# Approximate values from a learned model for possibly hypothetical materials (not calculations)

Crystal & Symmetry & Theory & IR intensity of the most intense mode [km/mol] \\
\hline
AlLaN$_{2}$ & R-3m, No. 166 & ML-DFT (r2SCAN) & 2522 \\
SrInF5 & C2/c & ML-r2SCAN+U and HSE06 & 344 \\
La3ScTe6 & R-3m & ML-r2SCAN+rVV10 and r2SCAN & 989 \\
Cl$_{2}$SeS$_{2}$ & I4$_{1}$md, No. 109 & ML-r2SCAN+rVV10 and r2SCAN & 180 \\
MgGa3Pt4Br12Cl4 & P-42c & ML-DFT (r2SCAN) & 508 \\
Li3Zr3V5Ni6O25 & Cm & ML-r2SCAN+U and HSE06 & 3801 \\
C$_{28}$H$_{26}$CuN$_{4}$O$_{10}$ & P-1, No. 2 & ML-DFT (r2SCAN) & 5437 \\
KC2O3N2H3 & P21/m & ML-DFT (r2SCAN) & 3194 \\
NdYO3 & Pnma & ML-DFT (r2SCAN) & 774 \\
SrTb$_{2}$PdO$_{5}$ & P4/mbm, No. 127 & ML-DFT (r2SCAN) & 1352 \\
GeSe & R3m & ML-r2SCAN+rVV10 and r2SCAN & 953 \\
Cu$_{2}$Ni$_{2}$O$_{5}$ & P2/c, No. 13 & ML-r2SCAN+U and HSE06 & 828 \\
HgZn$_{4}$Te$_{5}$ & P3m1, No. 156 & ML-r2SCAN+rVV10 and r2SCAN & 477 \\
CsPF$_{6}$ (cesium hexafluorophosphate) & R-3, No. 148 & ML-DFT (r2SCAN) & 1497 \\
BaCu$_{2}$SnSeS$_{3}$ & P1, No. 1 & ML-r2SCAN+rVV10 and r2SCAN & 265 \\
Rb$_{2}$CdH$_{4}$ & I4/mmm, No. 139 & ML-r2SCAN+rVV10 and r2SCAN & 4139 \\
Eu$_{2}$Ga$_{2}$AsP$_{3}$ & C2, No. 5 & ML-r2SCAN+rVV10 and r2SCAN & 660 \\
CaGdSi$_{4}$N$_{7}$ & P6$_{3}$mc, No. 186 & ML-r2SCAN and HSE06 & 3610 \\
Be3P4 & Fdd2 & ML-DFT (r2SCAN) & 372 \\
ReW2O3F6 & P-1 & ML-r2SCAN+rVV10 and r2SCAN & 2273 \\
C₂H₂AgN₇O₄ & P2₁2₁2₁, no. 19 & ML-DFT (r2SCAN) & 989 \\
Ag$_{2}$HgSiTeS$_{3}$ & Cm, No. 8 & ML-DFT (r2SCAN) & 790 \\
Pb2SrMnO6 & Fm-3m & ML-PBEsol+U & 5504 \\
CsBe4As3 & R-3m & ML-DFT (r2SCAN) & 2087 \\
Ba$_{2}$ScTlS$_{3}$O$_{2}$ & Cmc2$_{1}$, No. 36 & ML-r2SCAN+rVV10 and r2SCAN & 1115 \\
Cs4PdRuBr6F6 & P3 & ML-r2SCAN+rVV10 and r2SCAN & 680 \\
BaYbGe$_{4}$N$_{7}$ & P1, No. 1 & ML-r2SCAN and HSE06 & 1919 \\
Ni2CeO4 & I41/amd & ML-PBEsol+U & 2252 \\
AgPd(YF4)F2 & P1 & ML-DFT (r2SCAN) & 392 \\
Fr$_{3}$Be$_{4}$SnAs$_{5}$ & Ibam, No. 72 & ML-r2SCAN+rVV10 and r2SCAN & 1327 \\
Ba$_{3}$Sr$_{2}$Si$_{2}$N$_{6}$ & C2/c, No. 15 & ML-DFT (r2SCAN) & 2344 \\
CaMg$_{3}$(TiO$_{3}$)$_{4}$ & R32, No. 155 & ML-DFT (r2SCAN) & 5645 \\